Surrogate-model predictions for real and hypothetical materials (not first-principles results)

Within ML-HSE06 with spin–orbit coupling, InGaAs (In fraction 0.4375)/In0.125Al0.75Ga0.125As0.5Sb0.5 on In0.375Al0.625As(001) (remark: this method failed a lab check) is found to have a valence-band edge of In0.4375Ga0.5625As above that of In0.125Al0.75Ga0.125As0.5Sb0.5 of -0.2 eV.
Within ML-HSE06 with spin–orbit coupling, InGaN (In fraction 0.125)/AlGaN (Al fraction 0.125) on In0.1875Ga0.8125N(0001) (remark: this method failed a lab check) is found to have a valence-band edge of In0.125Ga0.875N above that of Al0.125Ga0.875N of 0.1 eV.